Estimates, from a fitted model

# ML-estimated band gap energy [eV]; ML-estimated bulk modulus [GPa]; ML-estimated volume per atom [Å³]
La1.88Y0.12S3 is 2.6 76 24.9
InO5.64Se0.36SbBa2 is 2.8 130 15.14
Cd0.99Ga0.03P0.01S0.97 is 2.4 61 24.8
Na0.13K0.87AsSe2 is 1.9 16 29.3
HgSe3 is 1.5 23 26.9
K5Cu3I2Cl6 (space group Cmcm) is 3.6 20 28.4
Rb2SrCsBr5 is 6.2 14 40.8
Ba2FeTeO6 is 2.3 150 13.52
Sr3CoSn2O9 is 2.5 150 12.70
CeV2YbO8 is 3.0 130 13.92
Ta7Ag3O19 is 3.6 190 12.03
P2Te0.02W0.98O7 (space group Pa-3) is 2.1 90 13.45
Al0.41C0.03Ga0.56N0.94O0.06 is 4.1 190 11.06
GdPSe is 1.0 80 21.8
HfMg2CN4 (space group P2/m) is 3.7 110 12.07
ErLiTe2 is 1.9 35 28.3